Machine-learning estimates, not calculations

Within estimated r²SCAN+rVV10, Fm-3m Pt(100) on Pa-3 PtP2(100) (remark: this method failed a lab check: work of separation) is found to have a work of separation per unit area of 3.7 J/m². a film of B27-TiB(210) on cubic KCl(100) was studied in estimated r²SCAN+rVV10 (remark: this method failed a lab check: work of separation), where its work of separation per unit area equals 0.7 J/m². a film of TaN(11-20) [P-62m] on β-BeO2H2(011) was studied in estimated r²SCAN+rVV10 (remark: this method failed a lab check: work of separation), where its work of separation per unit area equals 0.5 J/m². Within estimated r²SCAN+rVV10, a film of orthorhombic Pd3B(001) on tetragonal InGaP2(100) [zincblende (110)] (remark: this method failed a lab check: work of separation) is found to have a work of separation per unit area of 2.1 J/m². a film of cubic ThN(100) on cubic ZrB12(110) was studied in estimated r²SCAN+rVV10, where its work of separation per unit area equals 3 J/m². Within estimated r²SCAN+rVV10, Fm-3m Rh(110) on Fm-3m PbTe(111) (remark: this method failed a lab check: work of separation) is found to have a work of separation per unit area of 2.1 J/m². P6/mmm HfB2(0001) on Im-3m Nb(110) was studied in estimated r²SCAN+rVV10, where its work of separation per unit area equals 6.7 J/m². a film of tetragonal CuAl2(211) on cubic ErSb(100) was studied in estimated r²SCAN+rVV10, where its work of separation per unit area equals 1.4 J/m². a film of monoclinic ZnV2O6(201) on trigonal Tm2O2S(0001) was studied in estimated r²SCAN+rVV10, where its work of separation per unit area equals 1.1 J/m². Within estimated r²SCAN+rVV10, a film of tetragonal Ta3B2(111) on hcp Os(10-10) is found to have a work of separation per unit area of 6.6 J/m². Within estimated r²SCAN+rVV10, a film of hexagonal Co(10-10) on cubic ThN(100) is found to have a work of separation per unit area of 3 J/m². a film of orthorhombic LaRh(010) on orthorhombic KO(010) was studied in estimated r²SCAN+rVV10 (remark: this method failed a lab check: work of separation), where its work of separation per unit area equals 0.8 J/m². F-43m TmNiSb(110) on P63mc BeO(11-20) was studied in estimated r²SCAN+rVV10, where its work of separation per unit area equals 0.8 J/m². Fm-3m DyH2(110) on I4/mcm Zr2Ni(110) was studied in estimated r²SCAN+rVV10, where its work of separation per unit area equals 2.2 J/m². Within estimated r²SCAN+rVV10, a film of hexagonal Ta2GaC(0001) on hexagonal Ta3AlC2(0001) is found to have a work of separation per unit area of 6.7 J/m². a film of tetragonal TaMoN(001) on cubic LaCd(110) was studied in estimated r²SCAN+rVV10, where its work of separation per unit area equals 1.8 J/m². P42/ncm AuBr(001) on C2/m AlNbO4(001) was studied in estimated r²SCAN+rVV10, where its work of separation per unit area equals 0.2 J/m². a film of A15 Nb3Au(100) on rhombohedral KErS2(10-14) was studied in estimated r²SCAN+rVV10 (remark: this method failed a lab check: work of separation), where its work of separation per unit area equals 1.3 J/m². a film of bcc V(100) on cubic ZnGa2O4(100) was studied in estimated r²SCAN+rVV10 (remark: this method failed a lab check: work of separation), where its work of separation per unit area equals 3.8 J/m². Within estimated r²SCAN+rVV10, a film of SnSe(111) [Cmcm] on rhombohedral Tl2O(0001) is found to have a work of separation per unit area of 0.4 J/m². a film of B2 TbMg(110) on cubic LaMg(110) was studied in estimated r²SCAN+rVV10, where its work of separation per unit area equals 1.8 J/m². Within estimated r²SCAN+rVV10, a film of cubic LuMg(100) on tetragonal SrTiN2(001) (remark: this method failed a lab check: work of separation) is found to have a work of separation per unit area of 2.2 J/m². Within estimated r²SCAN+rVV10, a film of orthorhombic Y4C5(010) on hexagonal TaB2(10-12) is found to have a work of separation per unit area of 4.1 J/m². Fm-3m Pt(111) on P6/mmm CoSn(20-21) was studied in estimated r²SCAN+rVV10, where its work of separation per unit area equals 3.7 J/m². a film of orthorhombic ScAlN2(110) [wurtzite (10-10)] on half-Heusler NdPdBi(110) was studied in estimated r²SCAN+rVV10, where its work of separation per unit area equals 1.9 J/m². P-31m Ta2N(10-10) on P-3m1 SrMg2Bi2(0001) was studied in estimated r²SCAN+rVV10 (remark: this method failed a lab check: work of separation), where its work of separation per unit area equals 2 J/m². Within estimated r²SCAN+rVV10, a film of rhombohedral Ti5Al2C3(0001) on trigonal Ti3O(0001) is found to have a work of separation per unit area of 4.4 J/m². Within estimated r²SCAN+rVV10, Fm-3m AcH2(111) on P63/mmc Sm(0001) is found to have a work of separation per unit area of 1.5 J/m². Within estimated r²SCAN+rVV10, a film of cubic YMg(110) on cubic Cu3Au(110) is found to have a work of separation per unit area of 3.2 J/m². a film of rhombohedral NaHoS2(0001) on cubic SiGe(110) was studied in estimated r²SCAN+rVV10, where its work of separation per unit area equals 0.3 J/m². Within estimated r²SCAN+rVV10, P213 OsSi(100) on Pbam Pb3O4(100) is found to have a work of separation per unit area of 2.3 J/m². a film of trigonal TiTe2(0001) on orthorhombic SrSn(111) was studied in estimated r²SCAN+rVV10, where its work of separation per unit area equals 0.7 J/m².